Estimates from a network trained on simulations for materials that may not exist (not calculations):

compound & symmetry & functional & result \\
\hline
Ga$_{4}$Sb$_{2}$SnTe & #82 & ML-DFT-r2SCAN & r2SCAN-calculated ε$_{inf}$ 16 \\
BaMg$_{5}$O$_{6}$ & #12 & ML-DFT-r2SCAN & high-frequency dielectric constant 3.5 \\
PtMnTe4O10 & P42/nbc & ML-r2SCAN+U and HSE06 & high-frequency dielectric constant 4.3 \\
F$_{6}$Li$_{2}$Ru & #136 & ML-DFT-HSE06 & high-frequency dielectric constant 2.4 \\
pyrite-type RuTe$_{2}$ & - & ML-DFT-r2SCAN & high-frequency dielectric constant 18 \\
CaO$_{6}$SbTa & #163 & ML-DFT-HSE06 & high-frequency dielectric constant 3.5 \\
InGa4S5 & P-3m1 & ML-DFT-r2SCAN & r2SCAN-calculated ε$_{inf}$ 6.0 \\
TeMoO6 & Pmn21 & ML-DFT-r2SCAN & r2SCAN-calculated ε$_{inf}$ 5.0 \\
FeNaO$_{7}$V$_{2}$ & #123 & ML-DFT-HSE06 & high-frequency dielectric constant 4.0 \\
BaCl$_{3}$Li & #62 & ML-DFT-r2SCAN & r2SCAN-calculated ε$_{inf}$ 3.0 \\
Al2O2(CO3) & Cmcm & ML-DFT-r2SCAN & r2SCAN-calculated ε$_{inf}$ 2.8 \\
Bi$_{3}$Ga$_{2}$La$_{4}$S$_{15}$Sm & #11 & ML-DFT-HSE06 & high-frequency dielectric constant 7.4 \\
RbSr2NF2 & P-3m1 & ML-DFT-r2SCAN & r2SCAN-calculated ε$_{inf}$ 3.5 \\
As$_{2}$Mg$_{4}$S & #227 & ML-HSEsol & high-frequency dielectric constant 6.0 \\
AlFeMgO$_{4}$ & #91 & ML-HSE06, on the structure from r2SCAN & high-frequency dielectric constant 3.6 \\
Gd$_{2}$O$_{9}$W$_{2}$ & #60 & ML-HSE06, on the structure from r2SCAN+U & high-frequency dielectric constant 4.3 \\
MgAl2GeP4 & I-42m & ML-DFT-HSE06 & high-frequency dielectric constant 7.7 \\
Hf$_{2}$Pd$_{4}$Sb$_{4}$Ti & #121 & ML-DFT-r2SCAN & high-frequency dielectric constant 18 \\
O$_{17}$Pb$_{15}$Ti & #107 & ML-HSE06, on the structure from r2SCAN+U & high-frequency dielectric constant 5.6 \\
BaN$_{3}$W & #12 & ML-DFT-r2SCAN & r2SCAN-calculated ε$_{inf}$ 7.5 \\
CClNa$_{3}$O$_{3}$ & #20 & ML-DFT-r2SCAN & high-frequency dielectric constant 2.3 \\
Li$_{2}$S$_{6}$Sc$_{2}$Ti & #12 & ML-DFT-HSE06 & high-frequency dielectric constant 6.9 \\
F$_{7}$H$_{16}$IN$_{8}$Zn$_{8}$ & #1 & ML-DFT-r2SCAN & r2SCAN-calculated ε$_{inf}$ 2.5 \\
BaMgBeWN4 & P3121 & ML-DFT-r2SCAN & r2SCAN-calculated ε$_{inf}$ 5.4 \\